Q: What does ML-r2SCAN+rVV10 give for tetragonal Cl4 K1 Pd4 Se2 (P-42m)?
A: The estimated band gap is 0.0 eV.

Task: estimate the ML-r2SCAN+rVV10 result for Pmn21 Cu2ZnSiS4(010) on F-43m GaN(100), fit 2 (remark: this method failed a lab check).
Answer: work of separation 1.8 J/m²

Q: What does ML-r²SCAN give for PdBi2 on BAs(001)?
A: The interface energy is 0.6 J/m².

Task: estimate the ML-r²SCAN result for Zn2Sn2As3P (P21).
Answer: bulk modulus 65 GPa